ML estimates for possibly hypothetical materials:

ML-r²SCAN+rVV10 run on NaCl-type HoS(100) deposited on tetragonal WB(112) (remark: this method failed a lab check) finished: work of separation = 2.2 J/m²
ML-r²SCAN+rVV10, without spin-orbit coupling, averaged at 300 K, over all directions run on rhombohedral AuMoAsS in R3m, #160 finished: average effective mass of holes = 0.7 m0
ML-r2SCAN run on monoclinic LaBaBSe₄ in P2₁/m, #11, (101) surface, from the bulk band edges finished: IP = 5.0 eV
ML-r2SCAN run on Eu/AlP(001) contact finished: interfacial energy γ = -1.6 J/m²
ML-r2SCAN run on Sc7NbCr15Si4N21 in P4/mmm finished: shear modulus = 169 GPa
ML-r²SCAN+rVV10 run on 51Nb₂O₅-49Bi₂O₃ glass (mol%) (remark: a learned potential made the glass) finished: Young's modulus of elasticity = 58 GPa
ML-r²SCAN+rVV10 run on monoclinic Cr₃V₈Cs₆Se₁₈ in C2/m, #12, one vanadium and one selenium atom with their lattice sites swapped, charge: 0 finished: energy required to interchange two atoms on nearby lattice sites = 4.4 eV
ML-r²SCAN+rVV10 run on monoclinic Hg₂RbCsI₆Br in P2₁/m, #11 finished: predicted band gap E_g = 0.6 eV
ML-r²SCAN+rVV10 with HSE06 band edges run on AgMg(110) on ThO2(110) (fluorite structure) finished: Schottky barrier to the conduction band = 2.3 eV
ML-r2SCAN run on CaCo2Ge in P63/mmc, neutral Co vacancy, Co-rich finished: defect formation enthalpy ΔH_f = 0.7 eV
ML-r2SCAN run on tetragonal manganese aluminum germanide in I4mm, #107 finished: high-frequency dielectric constant = 22
ML-r²SCAN with HSE06 band edges run on Sr3Ga2P4 in C2/c, O on P's site (remark: further charges may be stable) finished: (0/1−) level relative to the valence band maximum = 1.1 eV
ML-r²SCAN+rVV10 run on CdI2-type PdTe₂(0001) deposited on trigonal Ge₂As₂Te₅(0001) (remark: this method failed a lab check) finished: work of separation = 0.4 J/m²
ML-r²SCAN+rVV10 run on cubic Na₂KSbS₃ in P2₁3, #198, (301) surface finished: surface energy γ = 0.4 J/m²
ML-r2SCAN run on orthorhombic Pt₅PdHf₂ in Pbam, #55 finished: bulk modulus K = 238 GPa
ML-r2SCAN run on tetragonal ZnCaGe₂N₄ in I4̄2d, #122 finished: ε_∞ (r2SCAN) = 5.5
ML-r2SCAN run on Sn in Ag at 400 K finished: free energy change per solute atom on segregation from the bulk to grain boundaries = -0.2 eV
ML-r²SCAN with HSE06's shift run on amorphous Ag4Se96 (remark: a learned potential made the glass; this method failed a lab check) finished: predicted optical band gap E_g from the Tauc plot = 1.2 eV
ML-r²SCAN+rVV10 with HSE06 band edges run on foordite SnNb₂O₆(100) on top of cubic PbTiO₃(100) finished: barrier height for holes going from SnNb₂O₆ to PbTiO₃ = 0.7 eV
ML-r2SCAN run on triclinic Zr₃CdLa₂Sr₂O₁₂ in P1, #1 finished: formation energy from the elements = -3.4 eV per atom
ML-r2SCAN run on Sc3Si in P42/n, neutral Sc vacancy, Sc-rich finished: defect formation enthalpy ΔH_f = 2.3 eV
ML-r2SCAN run on crystalline Al₃Mg/a-Al₂O₃ interface (remark: a learned potential made the glass) finished: rigid work of separation = 1.7 J/m²
ML-r²SCAN+rVV10 run on monoclinic LuTl₃S₃ in P2₁/m, #11 finished: predicted band gap E_g = 1.1 eV
ML-r2SCAN run on monoclinic Mn₅Co₃O₁₆ in Cm, #8 finished: formation energy from the elements = -1.5 eV per atom